Estimates from a network trained on simulations for possibly hypothetical materials

ML-r2SCAN+rVV10 gives Cu2AsF (Cmcm) an E_form of -0.6 eV/atom.
ML-DFT (r2SCAN) gives Hf₂Zr₃Fe₄Mo (P6₃/m, #176) an E_form of 0.0 eV/atom.
ML-DFT (r2SCAN) predicts that Ru3Si4 (Immm) has an E_form of -0.5 eV/atom.
ML-DFT (r2SCAN) gives CaAs₁₃ (P6̄, #174) an E_form of -0.1 eV/atom.
ML-hybrid DFT (HSE06) predicts that NaYS₂ (R3̄m, #166) has an E_form of -2.1 eV/atom.
ML-DFT (r2SCAN) gives Cu₂ScF₈ (R3m, #160) an E_form of -2.6 eV/atom.
ML-r2SCAN+rVV10 predicts that CsRb₇Cd₈Sb₈Br₄₈ (Cc, #9) has an E_form of -1.1 eV/atom.
ML-DFT (r2SCAN) gives BaGe₂Al (P6₃/mmc, #194) an E_form of -0.4 eV/atom.
ML-DFT (r2SCAN) predicts that Sr2MgZn4Ag3 (P-4m2) has an E_form of -0.2 eV/atom.
ML-DFT (PBEsol) predicts that MoCoC (P2₁/c, #14) has an E_form of -0.1 eV/atom.
ML-DFT (r2SCAN) gives SrIn₃Ge (I4mm, #107) an E_form of -0.3 eV/atom.
ML-DFT (r2SCAN) gives Mg₃Ga₂Sn (P4/mmm, #123) an E_form of -0.1 eV/atom.
ML-r2SCAN+rVV10 predicts that Be₂TlZn₂Cu₄Te₉ (P6̄m2, #187) has an E_form of -0.2 eV/atom.
ML-r2SCAN+rVV10 predicts that C₁₂H₈K₂Co₄ (C2/c, #15) has an E_form of 0.1 eV/atom.
ML-DFT (r2SCAN) gives Al₄C₂SeS (I4̄, #82) an E_form of -0.6 eV/atom.
ML-DFT (r2SCAN) gives Al₂IrO₅ (C2/c, #15) an E_form of -2.3 eV/atom.